At the ML-r2SCAN+rVV10 level, BaZn7Se4S3 [Pbcm] shows a mean linear CTE at 300 K of 12 ppm/K.
At the ML-r2SCAN level, MnInSi [Pnma] shows an E_f of 0.0 eV atom⁻¹.